All values below are estimates from a machine-learned model of what the named method would give, not calculations or measurements. Some random noise has been added.

In estimated r2SCAN+rVV10, the relaxed separation work (lower of the values for leaving the impurity on the film or on the substrate) associated with Ta(110) on YTaO4(010) (M′-fergusonite structure) with Cr at 1/4 monolayer coverage where the two meet (remark: this method failed a lab check: a work of adhesion's change between two substrates) is about 1.2 J/m².
Estimated HSE06 pairing energy (isolated neutral defects minus neutral pair, positive if bound) for the first-neighbour pair formed by the O_i defect and an interstitial Nb atom in germanium: 0.7 eV.
Question: For a dopant-vacancy complex of composition Sb3GeV in Si (Fd-3m), what is the full dissociation energy (cost of separating the cluster into a vacancy and individual dopants, all neutral) in estimated HSE06? Answer: 5.3 eV.
The estimated HSE06 defect binding energy (pair and separate parts all uncharged, positive means bound) for a pair of adjacent defects in SiGe, ordered as zinc blende (the real alloy is random) comprising Bi occupying one Ge site and substitutional Ta on the Ge site is 0.53 eV.
In this work, the pair stabilization energy (energy saved by combining two neutral defects into a neutral complex) for the nearest-neighbour configuration of substitutional Ni on the Si site and the Mg-on-Si substitution in silicon at the estimated HSE06 level is 1.19 eV.
With exchange and correlation described by estimated r2SCAN, the interfacial segregation energy for Al at an interstitial site located at the Si(111)/ScSi boundary (remark: an idealized interface) is -1.3 eV.
